formula, symmetry, theory, result
As2 Bi7 In3 S13, Pnma, "ML-r2SCAN+rVV10, quasi-harmonic to first order", mean linear thermal expansion at 300 K by r2SCAN 12.7 10⁻⁶/K
Ba1 Ca1 Ga1, C2/m, "ML-r2SCAN, quasi-harmonic to first order", mean linear thermal expansion at 300 K by r2SCAN 19.5 10⁻⁶/K
Rh2SiO5, Pnnm, "ML-r2SCAN, quasi-harmonic to first order", mean linear thermal expansion at 300 K by r2SCAN 4.4 10⁻⁶/K
Al1 Co3, P6̄m2, ML-r2SCAN, mean linear thermal expansion at 300 K 12.8 ppm/K
Ga2 In2 Mg7, C2/m, "ML-r2SCAN+rVV10, quasi-harmonic to first order", mean linear thermal expansion at 300 K by r2SCAN 19.5 10⁻⁶/K
strontium dialuminate (SrAl₄O₇), Pnma, "ML-r2SCAN, quasi-harmonic to first order", mean linear thermal expansion at 300 K by r2SCAN 7.3 10⁻⁶/K
Zn2CdSe2S, I41/amd, ML-r2SCAN+rVV10, mean linear thermal expansion at 300 K 5.9 ppm/K
Pt1 Ta4 Ti3, Pmmm, "ML-r2SCAN, quasi-harmonic to first order", mean linear thermal expansion at 300 K by r2SCAN 7.0 10⁻⁶/K
dysprosium indate (DyInO₃), R3̄c, "ML-r2SCAN, quasi-harmonic to first order", mean linear thermal expansion at 300 K by r2SCAN 6.2 10⁻⁶/K
arsenic monoxide (AsO), P6̄2m, ML-r2SCAN+U, mean linear thermal expansion at 300 K 20.2 ppm/K
CrHfN2, P4332, ML-r2SCAN, mean linear thermal expansion at 300 K 6.3 ppm/K
Lu7AlNi3O15, R3c, ML-r2SCAN+U, mean linear thermal expansion at 300 K 6.6 ppm/K
Sn3GeS4, R3m, ML-r2SCAN+rVV10, mean linear thermal expansion at 300 K 12.7 ppm/K
Co1 Mn1 Zn2, Immm, "ML-r2SCAN, quasi-harmonic to first order", mean linear thermal expansion at 300 K by r2SCAN 14.1 10⁻⁶/K
Bi2 La1 Pd1, P4/nmm, ML-r2SCAN, mean linear thermal expansion at 300 K 16.5 ppm/K
Ba3 In2 O6, I4/mmm, ML-r2SCAN, mean linear thermal expansion at 300 K 12.7 ppm/K
O6 Sc3 Y1, P2₁/m, ML-r2SCAN, mean linear thermal expansion at 300 K 8.4 ppm/K
YAl2Si2, I4/mmm, "ML-r2SCAN, quasi-harmonic to first order", mean linear thermal expansion at 300 K by r2SCAN 13.8 10⁻⁶/K
C2 Cu2 Mn1 N2 Ni1, P3̄m1, "ML-r2SCAN, quasi-harmonic to first order", mean linear thermal expansion at 300 K by r2SCAN 10.3 10⁻⁶/K
gadolinium(III) sulfide (Gd₂S₃), C2/m, ML-r2SCAN, mean linear thermal expansion at 300 K 11.0 ppm/K
Ga2 Ge1 N6 Ta3 V6, Pnma, "ML-r2SCAN, quasi-harmonic to first order", mean linear thermal expansion at 300 K by r2SCAN 7.5 10⁻⁶/K
Cu24 Ni2 Zn9, C2/m, ML-r2SCAN, mean linear thermal expansion at 300 K 16.0 ppm/K
Ni4 Sc1, Cmmm, "ML-r2SCAN, quasi-harmonic to first order", mean linear thermal expansion at 300 K by r2SCAN 11.0 10⁻⁶/K
Bi1 Fe1 Zn2, Cmcm, "ML-r2SCAN, quasi-harmonic to first order", mean linear thermal expansion at 300 K by r2SCAN 20.5 10⁻⁶/K